Estimates from a network trained on simulations for known or invented materials (not calculations)

Si0.5Ge0.5–Si0.4375Ge0.5625 heterointerface, coherently strained to (001)-oriented Si0.5Ge0.5 by ML-HSE06 + SOC (remark: this method failed a lab check) -> hole barrier from the first layer into the second -0.06 eV
InAs0.875Sb0.125–In0.75Al0.25As0.9375P0.0625 heterointerface, coherently strained to (001)-oriented InAs by ML-HSE06 + SOC (remark: this method failed a lab check) -> hole barrier from the first layer into the second 0.23 eV
InAs/Zn0.9375Mg0.0625Se on In0.75Al0.25As(001) by ML-HSE06 + SOC (remark: this method failed a lab check) -> hole barrier from the first layer into the second 0.75 eV
Al0.3125Ga0.6875As0.8125P0.1875–In0.25Al0.75P heterointerface, coherently strained to (001)-oriented Al0.5625Ga0.4375As by ML-HSE06 + SOC (remark: this method failed a lab check) -> hole barrier from the first layer into the second 0.59 eV